| crystal | symmetry | method | real part of the relative permittivity at 633 nm |
|---|---|---|---|
| Nb4Fe5Mn | P4/mmm | ML-DFT-r2SCAN | 2.5 |